Estimates for ideal, clean interfaces

Compound  Method  Remark  Separation work [J/m^2]
tetragonal TiGa₃ (101) on top of trigonal ZrS₂ (0001)  ML-estimated r2SCAN+rVV10  this method failed a lab check: work of separation  0.81
cubic Ag (111) on top of tetragonal PdHg (101)  ML-estimated r2SCAN+rVV10  -  2.29
tetragonal CdGeAs₂ (110) on top of tetragonal CuInSe₂ (110)  ML-estimated r2SCAN+rVV10  -  1.16
cubic ThRh₃ (100) on top of orthorhombic SrN₆ (011)  ML-estimated r2SCAN+rVV10  this method failed a lab check: work of separation  1.09
tetragonal Mo₂B (101) on top of hexagonal La₁₀Si₈O₃ (101̄0)  ML-estimated r2SCAN+rVV10  -  2.92
cubic ScNi₂ (111) on top of cubic VIr₃ (111)  ML-estimated r2SCAN+rVV10  -  5
hexagonal TaB₂ (0001) on top of rhombohedral KPrO₂ (101̄4)  ML-estimated r2SCAN+rVV10  this method failed a lab check: work of separation  1.21
cubic TaN (100) on top of hexagonal Mo₂GaC (0001)  ML-estimated r2SCAN+rVV10  -  4.17